Estimates, from a fitted model

# ML-estimated direct gap [eV]; ML-estimated atomic volume [Å^3]
La2RbTaO6 (lanthanum rubidium tantalum oxide) 5.25 16.38
DyAl3F12 (dysprosium aluminum fluoride) 11.15 12.87
Zn2Ge (zinc germanide) 0.91 17.98
Zr0.94O0.06N1.2 1.73 11.10
EuSrRuCoO6 0.97 12.05
DyBe2SIBr4 4.22 28.7
Mo0.87Co0.13S2 (molybdenum cobalt sulfide) 0.96 17.49
CaSb2O4 3.64 17.13